Predictions of a model fitted to DFT for real and hypothetical materials (not first-principles results).

formula  symmetry  case  functional  ΔH_sol (elemental solute reference) [eV]
zinc  Im3̄m  dilute limit of Cu doping  ML-r2SCAN  0.08